Machine-learning estimates

a-SiO₂/a-HfO₂ interface with SmO_x interlayer (Sm dose 3.6×10¹⁴ cm⁻²)
functional: ML-r2SCAN
remark: a learned potential made the glass; this method failed a lab check; the HfO2 is largely crystalline
Vt shift: -0.492 V

Nb(110) on a PbWO₄(101) (scheelite structure) substrate
functional: ML-r2SCAN+rVV10 with HSE06 band edges
n-type Schottky barrier height: 1.25 eV

Ta(110) on a WO₃(001) (monoclinic tungsten trioxide structure) substrate
functional: ML-r2SCAN+rVV10 with HSE06 band edges
n-type Schottky barrier height: -0.04 eV

(La₂O₃)₀.₃₀₇(SiO₂)₀.₅₆₂(MgO)₀.₁₃₁ glass
functional: ML-r2SCAN
remark: a learned potential made the glass
low-frequency dielectric constant: 14.5

Hg0.25Zn0.5625Cd0.1875Se0.4375Te0.5625/Hg0.4375Cd0.5Mg0.0625Se on Zn0.125Cd0.875Se(001)
functional: ML-HSE06 + spin-orbit coupling
remark: this method failed a lab check
valence band offset (Hg₀.₂₅Zn₀.₅₆₂₅Cd₀.₁₈₇₅Se₀.₄₃₇₅Te₀.₅₆₂₅ relative to Hg₀.₄₃₇₅Cd₀.₅Mg₀.₀₆₂₅Se): 0.41 eV

Cu₂HgSiSe₄(110) (Pmn2₁) on top of Ba₅Sb₄(100) (Cmce)
functional: ML-r2SCAN+rVV10 with HSE06 band edges
valence band offset (Cu₂HgSiSe₄ relative to Ba₅Sb₄): -0.68 eV

Hf₂LaPd₂Rh₂Zr (F-43m)
functional: ML-r2SCAN
estimated energy gap: 0.00 eV

NpO₄Ta (P2/c)
functional: ML-r2SCAN+U+rVV10
bulk modulus B: 158 GPa